Estimated by a model fitted to DFT

film of marcasite-type nickel diantimonide (010) on monoclinic dicopper tin trisulfide (010) / ML-estimated r²SCAN+rVV10 (remark: this method failed a lab check: work of separation) / work of separation per unit area: 1.2 J m-2
Pnma SrRuO3(100) on P42/mnm RuO2(100) / ML-estimated r²SCAN+rVV10 / work of separation per unit area: 2.5 J m-2
P-6m2 TaN(10-10) on Fm-3m LaSb(100) / ML-estimated r²SCAN+rVV10 / work of separation per unit area: 1.2 J m-2
P63/mmc Zr(0001) on R-3 ZnGeO3(0001) / ML-estimated r²SCAN+rVV10 (remark: this method failed a lab check: work of separation) / work of separation per unit area: 2.1 J m-2
film of rhombohedral RbNdO2(10-14) on cubic aluminum arsenide (110) / ML-estimated r²SCAN+rVV10 / work of separation per unit area: 0.7 J m-2
film of hexagonal titanium(0001) on β-Mg2V2O7(010) / ML-estimated r²SCAN+rVV10 (remark: this method failed a lab check: work of separation) / work of separation per unit area: 3.7 J m-2
Fm-3m TiC(100) on I-42m Cu2CdSnTe4(101) / ML-estimated r²SCAN+rVV10 (remark: this method failed a lab check: work of separation) / work of separation per unit area: 0.9 J m-2
film of cubic TmAu(111) on cubic vanadium dihydride (111) / ML-estimated r²SCAN+rVV10 / work of separation per unit area: 2 J m-2
Fd-3m Ca2Ta2O7(100) on Cmce Bi2TeO6(010) / ML-estimated r²SCAN+rVV10 / work of separation per unit area: 1.9 J m-2
film of bcc radium(110) on orthorhombic AuSn4(001) / ML-estimated r²SCAN+rVV10 / work of separation per unit area: 1.4 J m-2
film of orthorhombic FeAl3Si2(001) on cubic niobium monoxide (100) / ML-estimated r²SCAN+rVV10 / work of separation per unit area: 3.7 J m-2
film of C40 tantalum digermanide (0001) on cubic barium zirconate (100) / ML-estimated r²SCAN+rVV10 (remark: this method failed a lab check: work of separation) / work of separation per unit area: 1.6 J m-2
film of trigonal magnesium bromide (0001) on cubic magnesium selenide (100) / ML-estimated r²SCAN+rVV10 / work of separation per unit area: 0.2 J m-2
film of cubic Mo3Ga(100) on cubic calcium(111) / ML-estimated r²SCAN+rVV10 / work of separation per unit area: 2.6 J m-2
film of hexagonal SrAg5(10-10) on orthorhombic chrome carbide (001) / ML-estimated r²SCAN+rVV10 / work of separation per unit area: 2.3 J m-2
film of tetragonal Hf2Ge(211) on rhombohedral nickel carbide (01-12) / ML-estimated r²SCAN+rVV10 / work of separation per unit area: 4.2 J m-2
Pm-3m ScAl3(100) on Fm-3m NbC(100) / ML-estimated r²SCAN+rVV10 / work of separation per unit area: 1.9 J m-2
film of cubic cobalt disilicide (110) on hexagonal molybdenum disulfide (0001) / ML-estimated r²SCAN+rVV10 (remark: this method failed a lab check: work of separation) / work of separation per unit area: 0.5 J m-2
film of orthorhombic nickel germanide (101) on cubic niobium monoxide (100) / ML-estimated r²SCAN+rVV10 / work of separation per unit area: 3.3 J m-2
film of cubic holmium monotelluride (100) on body-centered tetragonal indium(110) / ML-estimated r²SCAN+rVV10 / work of separation per unit area: 0.9 J m-2
film of antiperovskite Ti3AlC(100) on MAX-phase V2GaC(0001) / ML-estimated r²SCAN+rVV10 / work of separation per unit area: 4.6 J m-2
film of cubic aluminum arsenide (100) on rhombohedral copper aluminum oxide (01-12) / ML-estimated r²SCAN+rVV10 / work of separation per unit area: 1.1 J m-2
film of cubic Sr3SnO(100) on orthorhombic GeAsSe(001) / ML-estimated r²SCAN+rVV10 (remark: this method failed a lab check: work of separation) / work of separation per unit area: 1.3 J m-2
Fd-3m YIr2(111) on P6/mmm ThIr5(11-21) / ML-estimated r²SCAN+rVV10 / work of separation per unit area: 4.3 J m-2